Machine-learning estimates, not calculations

* CdTe in F-43m, La migration by the interstitial mechanism, zinc-blende, charge +1: ML-predicted r2SCAN migration barrier 0.98 eV
* cubic CaF2, Al on Ca's site next to Ga on Ca's site: ML-estimated HSE06 (remark: shallow levels aren't counted) energy of the -1/-2 transition below the conduction band bottom 0.76 eV
* diamond-cubic Ge in Fd-3m, phosphorus atom occupying a germanium site next to tellurium replacing a germanium atom: ML-estimated HSE06 stabilization energy of the pair in P_Ge(+1) + Te_Ge(+2) + e⁻ → P_Ge–Te_Ge(+2) -0.26 eV
* monoclinic HfO2, Li_i defect paired with the Mn_i defect at nearest-neighbour distance: ML-predicted HSE06 binding energy (Fermi level at the host's own trapped hole's level) -1.17 eV
* β-Si3N4, Li on Si's site next to Ti on Si's site: ML-predicted HSE06 (remark: shallow levels aren't counted) transition level above valence band (-1/-2) 2.05 eV
* 3C-SiC in F-43m, Cl_Si-N_C pair: ML-estimated HSE06 binding energy associated with Cl_Si(-1) + N_C(+1) → Cl_Si–N_C(0) 1.96 eV
* zinc-blende GaP, Pd_int carrying total charge 0: ML-HSE06 migration barrier 0.46 eV
* MgO in Fm-3m, Sr_Mg-Zn_Mg pair: ML-estimated HSE06 binding energy (positive if they attract) (Sr_Mg(0) + Zn_Mg(+1) → Sr_Mg–Zn_Mg(+1)) 0.23 eV
* Al2O3 in R-3c, +2 state of the Si interstitial, corundum: ML-HSE06 activation energy for migration 2.62 eV
* rutile SnO2, one Ca atom in place of a host Sn atom with Ti occupying one Sn site as its nearest neighbour: ML-predicted HSE06 binding energy (positive if they attract) (between neutral defects) 0.83 eV
* quartz-type GeO2, complex of substitutional molybdenum on the germanium sublattice and a zinc atom occupying a germanium site: ML-predicted HSE06 (remark: shallow levels aren't counted) ε(+2/+1) referenced to the valence band edge 0.72 eV
* sinoite (Si2N2O), 1NN complex of the Cl interstitial with substitutional S on the N site: ML-HSE06 (remark: shallow levels aren't counted) transition level for 0/-2 relative to the VBM 5.43 eV
* InGaZnO4 in P2/m, Lu_Zn-V_Ga complex, an ordered alloy: ML-HSE06 pair binding energy for a Fermi level at the valence band's top 0.75 eV
* c-In2O3, nearest-neighbor pair of N at an O site and Ca in place of one In atom: ML-estimated HSE06 (remark: shallow levels aren't counted) ε(+2/+1) − E_V 1.76 eV
* Sc2O3 in Ia-3, Ag on interstitial sites, q = +2, bixbyite: estimated HSE06 rate-limiting migration barrier 1.5 eV
* diamond cubic Si in Fd-3m, substitutional Se on the Si sublattice paired with interstitial Fe: ML-estimated HSE06 binding energy (positive if they attract) (Se_Si(+1) + Fe_i(0) → Se_Si–Fe_i(+1)) 0.43 eV
* C, B_int, q = +3, diamond-cubic: surrogate HSE06 rate-limiting migration barrier 1.29 eV
* wurtzite GaN, complex of substitutional Cl on the N sublattice and a Ni_i interstitial: ML-estimated HSE06 Fermi-level-dependent binding energy at mid-gap -0.19 eV
* monoclinic ZrO2, Mg on Zr's site next to O on Zr's site: surrogate HSE06 binding energy (attraction positive) for Mg_Zr(0) + O_Zr(+2) → Mg_Zr–O_Zr(+2) 1.16 eV
* zinc-blende ZnSe, Ga on Zn's site next to Sc on Zn's site: estimated HSE06 pair binding energy for a Fermi level at mid-gap -0.25 eV
* TiO2 in I41/amd, Pd in interstitial configuration [+4], anatase: ML-estimated r2SCAN migration barrier 1.55 eV
* TiC, N_Ti–V_Ti pair, rock-salt: ML-predicted r2SCAN long-range migration barrier 5.29 eV
* hafnon, HfSiO4, complex of the N_O substitutional defect and one Ni atom in an interstitial position at nearest-neighbour separation: ML-predicted HSE06 (remark: shallow levels aren't counted) thermodynamic charge transition level (+2/+1) from the valence band 1.95 eV
* SiGe in F-43m, Cd migration by the interstitial mechanism, ordered zinc-blende, charge +2: ML-estimated r2SCAN rate-limiting migration barrier 0.63 eV
* litharge-type SnO, Si atom occupying a Sn site beside N substituting for O: surrogate HSE06 (remark: shallow levels aren't counted) energy of the +1/0 transition below the conduction band bottom 0.41 eV
* zinc-blende BAs, Li at a B site beside Be replacing a B atom: surrogate HSE06 reaction energy gain for Be_B(-1) + Li_B(0) → Be_B–Li_B(-1) 0.21 eV
* zinc-blende AlAs in F-43m, Cl on the As site beside Be replacing an Al atom: estimated HSE06 binding energy of the pair in charge state +1 1.19 eV
* Ti in P63/mmc, B_Ti–V_Ti complex, hcp: ML-estimated r2SCAN rate-limiting migration barrier 1.19 eV
* w-AlN, Li atom occupying an Al site paired with a P atom occupying a N site: estimated HSE06 (remark: shallow levels aren't counted) energy of the +3/+2 transition above the valence band top 1.17 eV
* 2H-WS2 in P63/mmc, Hf at a site normally held by W with the Li_i defect as its nearest neighbour: ML-HSE06 binding energy at E_F = mid-gap 1.02 eV
* cubic BN, Ge_B-Ta_B pair: estimated HSE06 binding energy for Ge_B(0) + Ta_B(-1) → Ge_B–Ta_B(-1) 2.04 eV
* NiSi2 in Fm-3m, vacancy-mediated beryllium diffusion, fluorite-type, on Ni's site, paired with a vacancy of Ni: ML-predicted r2SCAN hopping barrier for long-range diffusion 3.05 eV